At the ML-r2SCAN+U level, the (001) surface of KNa2FeO3 (space group Pnma) (from the bulk band edges) shows an ionization potential (IP) of 2.8 eV. According to an ML model of the study of adsorption in HSE06+D4 (starting from r2SCAN's structures), a (001) slab of tetragonal YRh3As (yttrium rhodium arsenide) (space group I4mm, No. 107) has an adsorption energy of hydrogen from HSE06 with the D4 dispersion correction of -1.1 eV. At the ML-r²SCAN level, trigonal Ta2P (tantalum phosphide) (space group P-31m, No. 162) shows an intrinsic resistivity at 300 K of 57 μΩ·cm. At the ML-r²SCAN level, a (110) slab of tetragonal ordered Zr0.2Ti0.8C (space group I4/m, No. 87) shows a work function φ of 4.0 eV. According to ML-r2SCAN+rVV10, NdGdBrClO2 (space group P-1) (at 300 K) has an isotopically pure lattice thermal conductivity of 2.9 W m-1 K-1. According to ML-r2SCAN with HSE06's shift, a-La34.5Zr5.6O53.9N6 (remark: a learned potential made the glass; this method failed a lab check) has a predicted optical band gap (Tauc) of 3.5 eV. At the ML-r2SCAN+rVV10 with HSE06 band edges level, monolayer SnS2 on As(01-12) (remark: this method failed a lab check) shows a φBn of 0.2 eV. At the ML-r2SCAN+rVV10 level, amorphous hafnium-tellurium-selenium (36 at.% Hf, 38 at.% Te and 26 at.% Se) (remark: a learned potential made the glass) shows a ρ of 8.1 g/cm³. At the ML-r2SCAN with hybrid band edges level, the Mg0.6Ti0.4Te1.4/GaAs interface (remark: a learned potential made the glass; this method failed a lab check) shows an electron tunneling barrier of 1.2 eV. According to ML-r²SCAN, trigonal CaZrTeO6 (space group P-31c, No. 163) (at 300 K) has an isotopically pure lattice thermal conductivity of 6 W m-1 K-1. At the ML-r2SCAN+rVV10 level, monoclinic Ba6Sr3In intermetallic (space group P2_1/m, No. 11) shows a predicted Eg of 0.0 eV. According to ML-r2SCAN+rVV10 with HSE06 band edges, I41/amd Sn(110) on Fm-3m SrSe(100) (remark: this method failed a lab check) has a φBn of 1.5 eV. According to ML-r²SCAN, a (011) slab of triclinic InZr2TaO8 (indium zirconium tantalum oxide) (space group P-1, No. 2) (from the bulk band edges) has an ionization potential (IP) of 7.4 eV. At the ML-r2SCAN+rVV10 level, amorphous germanium-arsenic-selenium (49 at.% Ge, 15 at.% As and 36 at.% Se) (remark: a learned potential made the glass) shows a ρ of 4.8 g/cm³. At the ML-r2SCAN+rVV10 with HSE06 band edges level, ZnGeP2(110) on a Zn2SnO4(010) [spinel (110)] substrate shows an Ev(ZnGeP2) - Ev(Zn2SnO4) of 1.9 eV. At the ML-r²SCAN level, hexagonal TiFe6As4 (titanium iron arsenide) (space group P-6m2, No. 187) shows a formation enthalpy of -0.1 eV/atom. According to ML-r2SCAN with HSE06 band edges, the point defect Cl_S in tetragonal Cu2GaBS4 (space group I-4, No. 82) (in the growth that favours it most) (remark: further charges may be stable) has a formation energy with the Fermi level at midgap of 1.8 eV. According to ML-r²SCAN, W3Ti on amorphous Al2O3 (remark: a learned potential made the glass; this method failed a lab check) has an effective work function (EWF) of 3.9 eV. According to ML-HSE, triclinic K2Mn6TlIn3Br18 (space group P-1, No. 2) has a predicted Eg of 3.6 eV. According to ML-r²SCAN, trigonal Y6MgSi2Te14 (space group P3, No. 143) (remark: without LO-TO splitting) has an ω_max(Γ) of 386 cm^-1. According to ML-r2SCAN+rVV10, a Bi2SiO5(100)/SiTe2(01-11) junction (remark: this method failed a lab check) has a W_sep of 0.8 J/m2. At the ML-r2SCAN with HSE06's shift level, a-Ga15La14.6W9.9O33.3N27.2 (remark: a learned potential made the glass; this method failed a lab check) shows a predicted optical band gap (Tauc) of 3.3 eV. According to ML-r²SCAN, tetragonal Sc2IrAl4Si2 (scandium iridium aluminum silicide) (space group I4/mmm, No. 139) has a rigidity modulus of 69 GPa. According to ML-r2SCAN+rVV10 with HSE06 band edges, Cu(111) on top of Cu2CdGeS4(010) (remark: this method failed a lab check) has a φBn of 0.6 eV. At the ML-r²SCAN level, hexagonal YMn3Nb2BIr2 (space group P6_3/mmc, No. 194) shows a bare plasma frequency ωpl of 1.9 eV. At the ML-r2SCAN+rVV10 with HSE06 band edges level, Ag3Sn(001) on top of tetragonal PbTiO3(100) (remark: this method failed a lab check) shows a φBn of 0.6 eV. At the ML-r²SCAN level, the (10-1) surface of Ga6Sn4Se17 (space group P2/c) (from the bulk band edges) shows an ionization potential (IP) of 5.8 eV. According to ML-r²SCAN, NaLa2OsO6 (space group P21/c) (remark: without LO-TO splitting) has an ω_max(Γ) of 703 cm^-1. At the ML-r²SCAN level, Ba6Li4Ag4SnPd2 (space group P1) shows a predicted Eg of 0.0 eV. According to ML-r2SCAN+rVV10, a-Si0.157C0.843:H (30 at.% H, 1.723 g/cm3) (remark: a learned potential made the glass) has a Young's modulus of 84 GPa. At the ML-r²SCAN level, the YIn/Si(110) interface shows a γ_int of 0.1 J/m2. At the ML-r²SCAN level, orthorhombic HfNb2C3 (hafnium niobium carbide) (space group Immm, No. 71) shows a predicted Eg of 0.0 eV.